Values estimated by a neural network for known or invented materials (not simulated directly)

ML-DFT-r2SCAN run on Na2KHTe (P4/mmm) finished: r2SCAN gap without SOC = 3.25 eV